Machine-learning estimates, not calculations

With ML-estimated r2SCAN+rVV10, we obtain for Hf2Si(101) on a Ti9Se2(100) substrate a work of separation of 3.74 J/m².
Calculations on Pnma TiB(001) on Fm-3m NdTe(100) with ML-estimated r2SCAN+rVV10 yield a work of separation of 2.13 J/m².